Machine-learning estimates, not calculations

formula & theory & remark & work of separation [J/m^2] \\
\hline
tungsten(110) in contact with Ca-terminated calcium zirconate (010) (orthorhombic perovskite type) & ML-estimated r²SCAN+rVV10 & this method failed a lab check: a work of adhesion's change between two substrates & 1.49 \\
AlB2-type yttrium disilicide (10-11) grown on cubic TaIr3(100) & ML-estimated r²SCAN+rVV10 & - & 4.8 \\
MAX-phase Ti2AlN(0001) grown on marcasite-type copper diselenide (001) & ML-estimated r²SCAN+rVV10 & - & 4.24 \\
cubic strontium zirconate (100) grown on tetragonal Ba3In2O6(001) & ML-estimated r²SCAN+rVV10 & - & 2.55 \\
hexagonal Ru2B3(10-11) grown on cubic cadmium selenide (100) & ML-estimated r²SCAN+rVV10 & this method failed a lab check: work of separation & 1.51 \\
L12 ThRh3(100) grown on cubic potassium magnesium fluoride (100) & ML-estimated r²SCAN+rVV10 & this method failed a lab check: work of separation & 1.09 \\
iron(110) in contact with zinc gallate (001) (spinel type) & ML-estimated r²SCAN+rVV10 & this method failed a lab check: a work of adhesion's change between two substrates & 1.7 \\
tetragonal copper dialuminide (101) grown on C49 zirconium disilicide (001) & ML-estimated r²SCAN+rVV10 & - & 2.18 \\